Crystal & Symmetry & System & Functional & Remark & Result \\
\hline
TaZrInN₄ & C2/m & native Zr interstitial (Zrᵢ) & ML-r2SCAN with HSE06 band edges & further charges may be stable & trap level E_t − E_v (+/0) 1.7 eV \\
monolayer ZrNCl/ZrSiTe interface & - & - & ML-r2SCAN+rVV10 with HSE06 band edges & this method failed a lab check & n-type Schottky barrier 0.3 eV \\
Hf4Pt3Au & Pm & (101) surface & ML-RPBE & - & energy of chlorine adsorption with the revised Perdew–Burke–Ernzerhof (RPBE) functional -2.3 eV \\
SnTa₃La₂AsP & Cmcm & - & ML-r2SCAN+rVV10 & - & G 61 GPa \\
AlGa₇P₈ & F4̄3m & Cu incorporated on the Ga sublattice (Cu_Ga), in the growth environment that most promotes this defect & ML-r2SCAN with HSE06 band edges & further charges may be stable & formation energy (E_F = E_g/2) 0.9 eV \\
cubic InP (110)/antifluorite Li₂O (111) heterostructure & - & - & ML-r2SCAN+rVV10 with HSE06 band edges & - & VBO (InP relative to Li₂O) 0.9 eV \\
Pt₃Sn/O-terminated diamond (110) Schottky junction & - & - & ML-r2SCAN with HSE06 band edges & this method failed a lab check & n-type Schottky barrier 3.1 eV \\
Cm B4C(010) on R-3m NiCl2(0001) & - & - & ML-r2SCAN+rVV10 with HSE06 band edges & - & VBO (B₄C relative to NiCl₂) 1.8 eV \\
Fe₄Nb₂Mg₂O₁₃ & R3 & - & ML-r2SCAN+U & - & G 78 GPa \\
MnTlO₄ & Pnma & - & ML-r²SCAN & - & clamped-ion dielectric permittivity ε(∞) 4.6 \\
Sr in Ag at 900 K & - & - & ML-r²SCAN & - & grain-boundary segregation free energy ΔG_seg -0.8 eV \\
TcKO₄ & I4₁/a & Mo incorporated on the Tc sublattice (Mo_Tc) & ML-HSE & further charges may be stable & trap level E_t − E_v (0/-) 2.4 eV \\
interface of GaSb₀.₅As₀.₅ with InP₀.₃₁₂₅As₀.₆₈₇₅, strained to GaSb (110) & - & - & ML-HSE06+SOC & this method failed a lab check & VBO (GaAs₀.₅Sb₀.₅ relative to InAs₀.₆₈₇₅P₀.₃₁₂₅) 0.5 eV \\
AlInCuTe₄ & I4̄ & - & ML-r2SCAN+rVV10 & - & intraband plasma frequency 2.6 eV \\
Sb(0001) on Ni2B(101) (CuAl2 structure) & - & - & ML-r2SCAN+rVV10 & this method failed a lab check & interfacial cleavage energy 2.0 J m⁻² \\
Pnma Sr3SiO(010) on Fm-3m MgS(100) & - & - & ML-r2SCAN+rVV10 with HSE06 band edges & - & VBO (Sr₃SiO relative to MgS) 3.2 eV \\
orthorhombic SrCaSn (001)/trigonal SiO₂ (101̄0) heterostructure & - & - & ML-r2SCAN+rVV10 with HSE06 band edges & - & VBO (SrCaSn relative to SiO₂) 5.1 eV \\
SrY2Ge4O12 & P4/nbm & - & ML-HSE06, on the structure from r2SCANh & - & high-frequency dielectric constant (HSE06) 3.2 \\
ZrAl₃/Ge (111) Schottky junction & - & - & ML-r2SCAN with HSE06 band edges & this method failed a lab check & n-type Schottky barrier 0.5 eV \\
amorphous Ge₄₃As₃₀Te₁₅Se₁₂ & - & - & ML-HSE & a learned potential made the glass & predicted E_g excluding tail states 1.4 eV \\
CuRuLa & Imma & - & ML-r²SCAN & - & intraband plasma frequency 3.6 eV \\
Nb₂BaO₆ & P6₃/mcm & - & ML-r²SCAN & - & effective hole mass 1.8 m₀ \\
Cr (110) coating on V-terminated V₃Si (001) & - & - & ML-r2SCAN+rVV10 & this method failed a lab check & interfacial cleavage energy 4.2 J m⁻² \\
Cu₂FeGe & Cmcm & - & ML-r²SCAN & - & electron-phonon resistivity at 300 K 23 micro-ohm cm \\